Output of a DFT surrogate for materials that may not exist (not simulated directly).

| Crystal | Symmetry | Method | Static relative permittivity |
|---|---|---|---|
| ZrScAcNiO6 | C2 | ML-DFT-r2SCAN | 24.3 |
| Sr3S4O11 | P-1 | ML-DFT-r2SCAN | 7.7 |
| HfY2CaSe6 | C2 | ML-r2SCAN and r2SCAN+rVV10 | 15.6 |
| SrCaSn | P-4m2 | ML-DFT-r2SCAN | 21.2 |
| PB2N2H4S | P-1 | ML-r2SCAN and r2SCAN+rVV10 | 4.45 |
| Mo2MnO8 | Cm | ML-r2SCAN+U and HSE06 | 12.2 |
| Zn3AlH6N3F6 | Pnma | ML-DFT-r2SCAN | 5.59 |
| Pr3WO9Al | P6_3 | ML-DFT-r2SCAN | 17.5 |
| NaK3Be2F8 | Pmma | ML-DFT-r2SCAN | 6.6 |
| NiPS4 | P-1 | ML-r2SCAN+rVV10 and PBEsol+U | 7.8 |
| Ga31InO48 | R3 | ML-r2SCAN, with HSE06's ε∞ | 13.8 |
| C16H13NO | P-1 | ML-r2SCANh | 3.85 |
| BiLaO2Se | Cmcm | ML-r2SCANh | 30.3 |
| CrScO4 | C2/c | ML-PBEsol+U | 23.4 |
| VTa2Mg2O8 | C2/c | ML-r2SCAN+U, with HSE06's ε∞ | 13.1 |
| BiTlS2 | R-3m | ML-r2SCAN and r2SCAN+rVV10 | 92 |